Estimates, from a fitted model

# ML-estimated band gap [eV]
Ge0.25Mo0.75SeS (P63/mmc) 1.36
Mg1.674Ca0.05H2.447Br 4.27
Ba3Er2P4Se0.05S15.95 3.24
Si0.53Al0.47 0.89
Sn2BaNa2S6 2.65
Ba2Ca2B3LaO10 5.77
Cs0.6K0.4Gd2Ag3Se5 1.72
Mn0.4Cd0.6I2 3.36
Pr2Fe1.96Al0.04Se2O3 1.54
Ga0.4Sb1.6Se0.015 0.38
NiNbO3 2.35
Br6Cs4Ge 3.79
KErCdSe3 2.52
KBaGa5O9 4.26
Al2S2.91O0.09 3.92
Fe2MgSe4 0.51
As3BiPb3O12 3.35
Bi0.04In0.96GaCuS3.5 1.91
Lu0.29Er0.71VO4 3.66
Au0.96B0.04F3 2.49
AgSb2PS10 1.94
MnLiSb3S6 1.34
Cs3Er2Cl9 6.88
NiNa2As 0.37